Surrogate-model predictions

With ML-estimated r2SCAN+rVV10, we obtain for Cmcm Hf3AlN(001) on Fm-3m NaBr(110) (remark: this method failed a lab check: work of separation) a separation work of 0.9 J/m^2.
Calculations on Imm2 Cu2SnTe3(010) on R32 Ni3Se2(10-11) with ML-estimated r2SCAN+rVV10 yield a separation work of 0.5 J/m^2.
Calculations on R-3m Pt3Te4(0001) on R-3 MgPdF6(01-12) with ML-estimated r2SCAN+rVV10 (remark: this method failed a lab check: work of separation) yield a separation work of 0.6 J/m^2.
With ML-estimated r2SCAN+rVV10, we obtain for Sb (0001) on top of N-terminated Ti3AlN (001) (antiperovskite type) (remark: this method has passed no lab check, and failed one on pairs that react) an ideal work of separation (W_sep) of 1.9 J/m^2.
Calculations on Pnma SrCO3(001) on Fm-3m ZrO2(110) with ML-estimated r2SCAN+rVV10 yield a separation work of 1.4 J/m^2.
Calculations on P63/mmc Ru(0001) on Fm-3m ThN(100) with ML-estimated r2SCAN+rVV10 yield a separation work of 2.9 J/m^2.
Calculations on Fd-3m YNi2(110) on I4/mmm Sr4As2O(001) with ML-estimated r2SCAN+rVV10 (remark: this method failed a lab check: work of separation) yield a separation work of 1.6 J/m^2.
Calculations on a P63/mcm Ti5Si3 (0001)/R-3m RbNdSe2 (0001) stack with ML-estimated r2SCAN+rVV10 (remark: this method failed a lab check: work of separation) yield a separation work of 0.5 J/m^2.
With ML-estimated r2SCAN+rVV10, we obtain for C2/m CuAl(10-1) on Pnma BaCu2Se2(001) (remark: this method failed a lab check: work of separation) a separation work of 2.4 J/m^2.
With ML-estimated r2SCAN+rVV10, we obtain for RuAl (110) on top of PbF2 (111) (fluorite type) (remark: this method failed a lab check: a work of adhesion's change between two substrates) an ideal work of separation (W_sep) of 1 J/m^2.
With ML-estimated r2SCAN+rVV10, we obtain for Pb(111) on AlF3(10−10) (rhombohedral trifluoride structure) (remark: this method failed a lab check: a work of adhesion's change between two substrates) an ideal work of separation (W_sep) of 0.2 J/m^2.
With ML-estimated r2SCAN+rVV10, we obtain for an Im-3m Nb (110)/Pm-3m BaMoO3 (100) stack a separation work of 3.5 J/m^2.
Calculations on Fm-3m Au(110) on P-6m2 InSe(0001) with ML-estimated r2SCAN+rVV10 (remark: this method failed a lab check: work of separation) yield a separation work of 0.6 J/m^2.
Calculations on a Pm-3m ScF3 (100)/P4/nmm LiOH (001) stack with ML-estimated r2SCAN+rVV10 yield a separation work of 0.1 J/m^2.
Calculations on P4/nmm HfSiS(001) on Pnma Ca2Si(001) with ML-estimated r2SCAN+rVV10 (remark: this method failed a lab check: work of separation) yield a separation work of 0.8 J/m^2.
Calculations on a Pm-3m ErMg (100)/P-1 HfZrO4 (001) [baddeleyite (001)] stack with ML-estimated r2SCAN+rVV10 (remark: this method failed a lab check: work of separation) yield a separation work of 3.1 J/m^2.
Calculations on Ga (010) on top of YB2 (10−11) (aluminium diboride type) with ML-estimated r2SCAN+rVV10 (remark: this method has passed no lab check, and failed one on pairs that react) yield an ideal work of separation (W_sep) of 2.4 J/m^2.
With ML-estimated r2SCAN+rVV10, we obtain for a Pna21 ZnSiN2 (010)/P21 HfZrO4 (001) [ferroelectric hafnia (100)] stack a separation work of 3.1 J/m^2.
Calculations on C2/m TiO(001) on Pmmn Cu3Al(100) with ML-estimated r2SCAN+rVV10 yield a separation work of 2.2 J/m^2.
Calculations on a C2/c LiTa3O8 (110)/R-3c InF3 (10-14) stack with ML-estimated r2SCAN+rVV10 yield a separation work of 1.1 J/m^2.
Calculations on a F-43m ZnTe (100)/P-3m1 CaCd2As2 (10-11) stack with ML-estimated r2SCAN+rVV10 yield a separation work of 0.5 J/m^2.
With ML-estimated r2SCAN+rVV10, we obtain for a Fm-3m TaC (100)/P63/mmc Li3As (0001) stack (remark: this method failed a lab check: work of separation) a separation work of 0.9 J/m^2.
With ML-estimated r2SCAN+rVV10, we obtain for a Cmcm YSi (111)/P4mm BaTiO3 (100) stack (remark: this method failed a lab check: work of separation) a separation work of 1.6 J/m^2.
With ML-estimated r2SCAN+rVV10, we obtain for Al3Sc(111) on V-ended VB2(0001) (aluminium diboride structure) (remark: this method has passed no lab check, and failed one on pairs that react) an ideal work of separation (W_sep) of 4.1 J/m^2.